Learned estimates of DFT results.

[ML-r2SCAN+rVV10 and r2SCAN] SeCN [P6mm]: e⁻ polaron eff. mass = 1.01 m_0
[ML-DFT (r2SCAN)] barium orthoplumbate [I4/mmm]: e⁻ polaron eff. mass = 0.72 m_0
[ML-DFT (r2SCAN)] Gd3LuTa12O36 [Cm]: e⁻ polaron eff. mass = 5.4 m_0
[ML-DFT (r2SCAN)] DyBiSbAsSe6 [P21/m]: e⁻ polaron eff. mass = 0.293 m_0
[ML-DFT (r2SCAN)] Er2SiO4S [Cmce]: e⁻ polaron eff. mass = 3.23 m_0
[ML-DFT (r2SCAN)] Li2Ca6La9As9O43 [Imm2]: e⁻ polaron eff. mass = 1.21 m_0
[ML-r2SCAN+rVV10 and r2SCAN] Na3In2GaSe6 [C2]: e⁻ polaron eff. mass = 0.278 m_0
[ML-r2SCAN+rVV10 and r2SCAN] RaSrTeS [R3m]: e⁻ polaron eff. mass = 0.58 m_0
[ML-DFT (r2SCAN)] CaZn4S5 [P3m1]: e⁻ polaron eff. mass = 0.291 m_0
[ML-DFT (r2SCAN)] HTaO3 [C2/m]: e⁻ polaron eff. mass = 3.74 m_0
[ML-DFT (r2SCAN)] BeGaBO4 [R3]: e⁻ polaron eff. mass = 0.69 m_0
[ML-r2SCAN+rVV10 and r2SCAN] SrSnS3 [Cmcm]: e⁻ polaron eff. mass = 0.355 m_0